{"formula": "interface of InGaP (In content 31.25%) with GaAsP (P content 56.25%) grown on Ge(110)", "xc": "ML-HSE06+SOC", "remark": "this method failed a lab check", "electron barrier from the first layer into the second [eV]": -0.02}
{"formula": "KNi2Al2Ge2SbO12", "sg": "P-1, No. 2", "xc": "ML-r²SCAN+U and HSE06", "static dielectric constant": 7.0}
{"formula": "ordered LaGaAs1.75P0.25", "sg": "P-1, No. 2", "case": "migration of the gallium vacancy, ion charge: 3, path: the easiest", "xc": "ML-r²SCAN+rVV10 on a learned potential's paths", "migration barrier [eV]": 1.27}
{"formula": "Cs2GeS3", "sg": "P-1, No. 2", "xc": "ML-r²SCAN", "estimated band gap [eV]": 2.86}
{"formula": "Ca5Ge3/Si(001) Schottky junction, with Mg segregated at the interface", "xc": "ML-r²SCAN", "interface energy [J/m²]": 0.18}
{"formula": "PbTiO3/Ba0.5Pb0.5TiO3 on SrZr0.5Hf0.5O3(001)", "xc": "an ML model of a dielectric-dependent hybrid+SOC", "remark": "this method failed a lab check", "electron barrier from the first layer into the second [eV]": -0.03}
{"formula": "Y3SiZn2", "sg": "Cmmm", "xc": "ML-r²SCAN", "formation energy [eV per atom]": -0.51}
{"formula": "a-Ge19Se57Te24", "xc": "ML-r²SCAN with HSE06's shift", "remark": "a learned potential made the glass; this method failed a lab check", "estimated Tauc gap [eV]": 1.24}
{"formula": "(01-11)-oriented Ti2Pd17 surface", "sg": "R-3m, No. 166", "xc": "ML-r²SCAN", "surface energy [J/m²]": 1.66}
{"formula": "a-SiO2/(Ce,Ga)Ox/a-HfO2 (Ce:Ga = 50:50 in the interlayer)", "xc": "ML-r²SCAN", "remark": "a learned potential made the glass; this method failed a lab check; the HfO2 is largely crystalline", "threshold shift [V]": -0.279}
{"formula": "(001)-oriented TaMoTe4 surface", "sg": "C2/m, No. 12", "xc": "ML-r²SCAN", "adsorption energy of H2O by r2SCAN [eV]": -0.15}
{"formula": "Sc2OSe2", "sg": "Ibam, No. 72", "case": "T = 300 K", "xc": "ML-r²SCAN", "isotopically pure lattice thermal conductivity [W/(m K)]": 3.9}
{"formula": "TaSi2 on InAs(001)", "xc": "ML-r²SCAN", "interface energy [J/m²]": 1.57}
{"formula": "(111)-oriented ordered Cs0.5Rb0.5Br surface", "sg": "Cmcm, No. 63", "case": "from the bulk band edges", "xc": "ML-HSE06", "ionization potential [eV]": 6.30}
{"formula": "VSn2ClO3F2", "sg": "P321, No. 150", "xc": "ML-HSE06", "estimated band gap [eV]": 2.37}
{"formula": "HfV6Zn2Si12Sn6Ge12", "sg": "C2/m, No. 12", "xc": "ML-r²SCAN", "estimated band gap [eV]": 0.00}
{"formula": "I4/mmm WSi2(110) on Pmc21 InGaN2(010) [wurtzite (10-10)], fit 2", "xc": "ML-r²SCAN+rVV10 with HSE06 band edges", "remark": "this method failed a lab check", "electron barrier [eV]": -0.11}
{"formula": "IrGeS", "sg": "Pbca, No. 61", "case": "vacancy on the iridium sublattice, in the growth regime where the defect forms most readily", "xc": "ML-r²SCAN with HSE06 band edges", "remark": "further charges may be stable", "formation energy with Fermi level in mid gap [eV]": 2.83}
{"formula": "Ba3SrInSb3", "sg": "Immm", "xc": "ML-HSE06", "estimated band gap [eV]": 0.16}
{"formula": "a-Te0.55Si0.45O2", "xc": "ML-r²SCAN with HSE06's shift", "remark": "a learned potential made the glass; this method failed a lab check", "estimated Tauc gap [eV]": 3.75}
{"formula": "In(101)/Ti-terminated PbTiO3(100) (tetragonal perovskite structure)", "xc": "ML-r²SCAN+rVV10 with HSE06 band edges", "electron barrier [eV]": 0.61}
{"formula": "a-Si0.96Na0.04O1.94", "xc": "ML-r²SCAN+rVV10", "remark": "a learned potential made the glass", "density [g/cm³]": 2.23}
{"formula": "a-Si0.64Zr0.36O2", "xc": "ML-r²SCAN+rVV10", "remark": "a learned potential made the glass", "Young's modulus [GPa]": 75}
{"formula": "Ta2C(01-11) (P-3m1) on Bi4Si3O12(110) (I-43d)", "xc": "ML-r²SCAN+rVV10 with HSE06 band edges", "remark": "this method failed a lab check", "electron barrier [eV]": 2.06}
{"formula": "InN(11-20) (P63mc)/K2PtS2(001) (Immm) junction", "xc": "ML-r²SCAN+rVV10 with HSE06 band edges", "valence offset (film less substrate) [eV]": -0.22}
{"formula": "NaCl(100) (Fm-3m) on top of Ba3As2O8(0001) (R-3m)", "xc": "ML-r²SCAN+rVV10", "remark": "this method failed a lab check", "work of separation [J/m²]": 0.31}
{"formula": "LiMn4O8", "sg": "P212121, No. 19", "xc": "ML-r²SCAN+U", "remark": "without LO-TO splitting", "highest zone-center phonon frequency [cm⁻¹]": 729}
{"formula": "Mg2LaSbO6", "sg": "P21/c, No. 14", "xc": "ML-r²SCAN", "electronic permittivity": 3.72}
{"formula": "Au5As3", "sg": "Cm", "xc": "ML-r²SCAN+rVV10", "plasma frequency [eV]": 3.74}
{"formula": "C5H6O2N2", "sg": "Ibam, No. 72", "case": "vacancy on the nitrogen sublattice", "xc": "ML-HSE06", "remark": "further charges may be stable", "transition level above valence band (0/-1) [eV]": 3.28}
{"formula": "Sr2BiScO6", "sg": "P21/c, No. 14", "case": "substitutional manganese impurity at the scandium site", "xc": "ML-r²SCAN with HSE06 band edges", "remark": "further charges may be stable", "transition level above valence band (+1/0) [eV]": 2.28}
{"formula": "WSi2/Ge(111) Schottky junction", "xc": "ML-r²SCAN with HSE06 band edges", "remark": "this method failed a lab check", "electron barrier [eV]": 0.69}